About these data: all values are estimated by a machine-learned model of the named method and are neither calculated nor measured. Some random noise has been added.

System: the TiAl(101)/Hf-terminated SrHfO3(101) (orthorhombic perovskite type) interface with nitrogen at an areal density of 6.0 nm^-2 (remark: not checked against measurements); functional: estimated r2SCAN; work of adhesion (energy per area to part the interface into relaxed surfaces, leaving the impurity where the energy is lower): 1.4 J m-2.
Estimated HSE06 puts the binding energy of the complex (energy released on pairing) for neutral pair from neutral constituents for P at the O position adjacent to Mn at the Si position in zircon-type hafnium silicate at 2.86 eV.
Modelling the Mo(110)/C-terminated W2C(110) (ζ-Fe2N type) interface with 7.5 atoms/nm² of sulfur (remark: not checked against measurements) with estimated r2SCAN, one finds that the interfacial work of separation is 0.7 J m-2.
Estimated HSE06 predicts the binding energy (positive if they attract) (between neutral defects) for a pair made of a substitutional Au impurity at the Ge site and a substitutional Hf impurity at the Ge site in zinc-blende Si0.5Ge0.5 (an ordered alloy) to be 0.6 eV.
In this work, the relaxed separation work (lower of the values for leaving the impurity on the film or on the substrate) for the Ni(111)/KTaO3(110) (cubic perovskite type) stack with 7.8 atoms/nm² of chlorine between the layers (remark: this method failed a lab check: a work of adhesion's change between two substrates) at the estimated r²SCAN+rVV10 level is 0.4 J m-2.
With exchange and correlation described by estimated r²SCAN+rVV10, the interfacial work of separation (both surfaces relaxed, impurity retained by the one that binds it more strongly) for Co(0001) in contact with Ti-terminated PbTiO3(100) (tetragonal perovskite type) across an interface containing carbon at 1/2 monolayer coverage (remark: this method failed a lab check: a work of adhesion's change between two substrates) is 0.9 J m-2.
